Note: every value here is a machine-learned estimate of the named method's result; none was calculated or measured. Some random noise has been added.

System: the aluminum–zirconium complex (Al_i–Zr_Ge) in diamond-cubic Ge; functional: ML-HSE06 hybrid DFT; binding energy (positive means attraction) for neutral pair from neutral constituents: 3.35 eV.
Question: For a film of copper(001) on titanium nitride (001) (rock salt structure) with 10.0 atoms of Cr per square nanometre at the interface (remark: not checked against measurements), what is the relaxed separation work in ML-r2SCAN meta-GGA? Answer: 2.25 J/m2.
Property: pairing energy (neutral defects, positive means attraction); system: Vac(O)-Zn(i) in hafnon (HfSiO4); ML-HSE06 hybrid DFT value: 3.18 eV.
The relaxed work of adhesion for a layer of gold(111) on a substrate of titanium nitride (001) (rock salt structure) with 2.2 atoms of Cr per square nanometre sandwiched between them (remark: not checked against measurements), according to ML-r2SCAN meta-GGA, is 1.24 J/m2.
[ML-HSE06 hybrid DFT] The binding energy of the complex (positive if bound) for neutral defects for O_N–O_N in h-boron nitride is 1.4 eV.
For interstitial Mn next to interstitial vanadium in diamond-cubic Ge (Fd-3m), we find the ML-HSE06 hybrid DFT binding energy of the complex for neutral defects (positive = bound) to be about 2.7 eV.
Density functional theory with ML-HSE06 hybrid DFT puts the Eb for neutral defects (> 0 is attractive) for the N–Nb complex (N_O–Nb_Ge) in rutile GeO2 at 2.40 eV.
In ML-HSE06 hybrid DFT, the pairing energy (energy released on pairing) for neutral pair from neutral constituents associated with the Zn–H complex (Zn_i–H_As) in zinc-blende BAs is 4.36 eV.
For the interface between copper(111) and B-terminated dimolybdenum boride (001) (CuAl2 structure) containing Cl at an areal density of 12.3 nm^-2 (remark: not checked against measurements), we find the ML-r2SCAN meta-GGA relaxed separation work (lower of the values for leaving the impurity on the film or on the substrate) to be 1.43 J/m2.
For a system consisting of a Cu interstitial complexed with a vacancy on the Cu sublattice (Cu_i–V_Cu) in cuprite cuprous oxide, the ML-HSE06 hybrid DFT pairing energy for neutral defects (isolated defects minus complex) is 3.28 eV.
Within ML-r2SCAN meta-GGA, the bulk-to-interface segregation energy for interstitial B at the interface between indium and germanium(110) (remark: an idealized interface) comes to -1.9 eV.
The value we adopt for the ML-r²SCAN+rVV10 relaxed separation energy per unit area of the gold(111)/B-terminated niobium diboride (0001) (aluminium diboride structure) interface with 6.0 atoms/nm² of C (remark: this method has passed no lab check, and failed one on pairs that react) is 0.7 J/m2.
For the binding energy (positive if they attract) (between neutral defects) of a B interstitial defect complexed with a Mo dopant on an In site in cubic indium(III) oxide, ML-HSE06 hybrid DFT yields -1.1 eV.
In the ML-r2SCAN meta-GGA description of an interstitial F atom at the plane of contact between Pt3Sn (relaxed from COD 1523555) and silicon(100) (remark: an idealized interface), the dopant segregation energy (best interface site relative to the semiconductor interior, negative if the interface is preferred) is -1.3 eV.
